Surrogate-model predictions

* R3c BiAlO3(11-20) with a C2/m Pt3Si(10-1) overlayer: ML-predicted r2SCAN+rVV10 (remark: this method failed a lab check: work of separation) work of separation per unit area 2.2 J m-2
* RuAl(110) on top of BaO-ended BaSnO3(001) (cubic perovskite type): ML-predicted r2SCAN+rVV10 (remark: this method failed a lab check: a work of adhesion's change between two substrates) interface separation energy 0.7 J m-2
* P-43m Cu3NbSe4(110) with a Fm-3m K2PtCl6(110) overlayer: ML-predicted r2SCAN+rVV10 work of separation per unit area 0.4 J m-2
* P-3m1 MgO2H2(0001) with a P-6m2 ZrTe(10-10) overlayer: ML-predicted r2SCAN+rVV10 (remark: this method failed a lab check: work of separation) work of separation per unit area 0.3 J m-2